These notes report only estimates from a machine-learned model of what the named methods would give, not calculations or measurements. Some random noise has been added.

The surrogate r2SCAN number for the interface segregation energy of substitutional Mg at the boundary between Si(110) and a film of CuTe (remark: an idealized interface) is about -3.3 eV.
The relaxed interfacial work of separation for a layer of Ni(111) on a substrate of IrO2(110) (rutile structure) with 5.0 atoms of B per square nanometre sandwiched between them (remark: this method has passed no lab check, and failed one on pairs that react), according to surrogate r2SCAN+rVV10, is about 2.8 J m-2.
If you need the association energy (neutral pair from neutral constituents, isolated defects minus complex) for a vacancy of As next to P on In's site in CuAu-I ordered InGaAs2 (P-4m2, an ordered alloy), surrogate HSE06 gives 1.33 eV.
The surrogate HSE06 result for the association energy for neutral pair from neutral constituents (energy released on pairing) of the O vacancy complexed with a substitutional F impurity at the O site in hexagonal La<sub>2</sub>O<sub>3</sub> is about 0.00 eV.
According to surrogate HSE06, the binding energy of the added interstitial for one W atom in an interstitial position trapped by a vacancy whose nearest neighbours include two S in diamond cubic silicon (Fd-3m, no. 227) (remark: all defects neutral) equals about 2.0 eV.
In surrogate r2SCAN+rVV10, the relaxed separation work associated with the TiN(001)/TaN(001) (rock salt structure) interface after the addition of 9.1 N atoms per square nanometre (remark: this method has passed no lab check, and failed one on pairs that react) is 2.5 J m-2.
Within surrogate r2SCAN, the bulk-to-interface transfer energy (dopant energy at the best interface site minus that in the semiconductor) for an interface between NbO (relaxed from COD 1010410) and Si(111) containing interstitial Al (remark: an idealized interface) comes to -2.76 eV.
